Estimates, from a fitted model

# ML-estimated energy gap [eV]; ML-estimated volume per atom [Å³]
K2Pb3Si3O9F2: 4.29 15.60
NiCl1.7F0.3: 3.54 19.08
K0.9Rb0.1LaGeS4: 3.38 26.5
Na0.94Rb0.06Cl: 8.33 23.3
Li3SbS4: 2.83 21.4
NdBiMoO6: 2.92 14.42
Ge0.7TePb0.3: 0.51 29.3
Rb12Mn2P2O13: 2.92 20.2
Li3WO4F: 5.17 11.12
tetragonal Sr2YClO3 (P4/nmm, no. 129): 5.24 17.93
Hg7.5As4I0.36Cl5.64: 1.82 26.0
SeMnBi: 0.61 25.2
orthorhombic Lu4S3O4 (Amm2, no. 38): 2.72 16.14
NbCu3Se0.36O3.64: 1.90 13.21
EuMn2O3: 1.95 12.80
Cu1.92O0.96N0.1176Br0.0024: 2.44 13.19